These calculated values have been blurred a little, so none is exact

Q: What does approximate HSE06 give for Al at a site normally held by Hf immediately neighbouring one Ta atom in place of a host Hf atom in polar orthorhombic HfO2 (remark: some electrons of Al_Hf–Ta_Hf(-8) may be the host's own; Al_Hf–Ta_Hf(-8) may not be converged; some electrons of Ta_Hf(-5) may be the host's own; Ta_Hf(-5) may not be converged)?
A: The fixed-charge binding energy for Al_Hf(-1) + Ta_Hf(-5) + 2 e⁻ → Al_Hf–Ta_Hf(-8) is 0.07 eV.